| compound | symmetry | method | predicted band gap [eV] |
|---|---|---|---|
| Ac$_3$TiTa$_2$O$_9$ | C2/m | ML-r2SCAN+U | 0.40 |